To the reader: each result here is what a machine-learned model estimates the named functional would give, not a calculation or measurement. Some random noise has been added.

We consider a single Cu interstitial as a nearest neighbour of vanadium substituting for Al in α-Al2O3, for which the ML-predicted HSE06 binding energy (separated minus paired, all defects neutral) is 1.1 eV.
Using ML-predicted HSE06, we find that the defect-defect binding energy for La on a host lattice site adjacent to the H_i defect in diamond (remark: all defects neutral) is about 4.4 eV.
With exchange and correlation described by ML-predicted HSE06, the neutral complex binding energy for interstitial Au directly beside an extra Ni atom between lattice sites in bixbyite In2O3 is about 1.2 eV.
We report the ML-predicted HSE06 neutral binding energy (referenced to the two isolated neutral defects, positive if pairing is favoured) for the nearest-neighbour pair of one Mn atom in place of a host Ge atom and the Sc interstitial in GeO2 (P42/mnm) as 3.83 eV.
When one W atom in an interstitial position paired with the Li interstitial at nearest-neighbour distance in Al2O3 (C2/m) is treated with ML-predicted HSE06, the pair binding strength (energy by which the neutral pair lies below its separate neutral constituents) is 0.0 eV.
Next is the Y_B substitutional defect in the first coordination shell of a single B vacancy in BAs, where ML-predicted HSE06 puts the neutral-pair binding energy (positive when the pair is more stable than its separate neutral parts) at 3.3 eV.
When Ag at an interstitial site adjacent to an extra Ta atom between lattice sites in GaSb (remark: all defects neutral) is treated with ML-predicted HSE06, the binding energy is about 0.5 eV.
For reference, the ML-predicted HSE06 pair binding energy (energy of the isolated neutral defects minus that of the neutral pair) for substitutional Au on the In site and one Nb atom in an interstitial position side by side in crystalline InGaZnO4, with Ga and Zn ordered in rows is 4.62 eV.
The ML-predicted HSE06 prediction for the pairwise binding energy of the nearest-neighbour configuration of one Fe atom in an interstitial position and one Ni atom in place of a host Hf atom in monoclinic HfO2 (remark: all defects neutral) is 5.7 eV.
